# Predictions of a model fitted to DFT for known or invented materials (not calculations)

Crystal; Space group; Method; Electron effective mass [m_e]
B9H7ClO2; P21/c; ML-r2SCAN+rVV10; 4.3
Mg2SiTeO3; Pm; ML-r2SCAN; 0.36
copper tantalum oxide Cu2Ta4O11; C2221; ML-r2SCAN+U; 1.48
Gd3SbO7; Cmcm; ML-r2SCAN; 0.58
La4H8CoO7; P-1; ML-r2SCAN+U+rVV10; 10.8
La2P3N7; C2/c; ML-r2SCAN; 1.57
Cs12Ti3Ni3GeO18; P-421c; ML-r2SCAN+U; 29
magnesium indium nitride Mg3InN3; P41; ML-r2SCAN; 0.199
Hf2H2TeSe2; R-3m; ML-r2SCAN+rVV10; 0.53
C4H22Br3O10La; P-1; ML-r2SCAN+rVV10; 4.4
cesium thallium gallium bromide CsTlGa2Br8; P-3; ML-r2SCAN+rVV10; 0.70
actinium silver oxide AcAgO2; P63/mmc; ML-r2SCAN; 0.63
cesium yttrium fluoride CsYF4; Cmcm; ML-r2SCAN; 0.58
sodium palladium fluoride Na6PdF8; Fm-3m; ML-r2SCAN; 9.1
lithium niobium oxide Li7Nb2O8; C2; ML-r2SCAN; 3.2
francium zinc hydride FrZnH3; P21/c; ML-r2SCAN; 0.61
potassium gadolinium molybdenum oxide KGdMo2O8; P-3m1; ML-r2SCAN; 1.70
Cr2GeO5; P-3; ML-r2SCAN+U; 2.8
TeO2F2; P41212; ML-r2SCAN+rVV10; 0.60
rubidium tantalum fluoride Rb3TaF8; P63mc; ML-r2SCAN; 35
PbOBr2; P21/m; ML-r2SCAN+rVV10; 0.48
gallium iridium sulfide GaIrS3; P21/m; ML-r2SCAN+rVV10; 0.99
rubidium plutonium sulfide RbPuS2; R-3m; ML-r2SCAN+rVV10; 9.0
La2Ag3Sn4AsSe13; P21/c; ML-r2SCAN; 0.51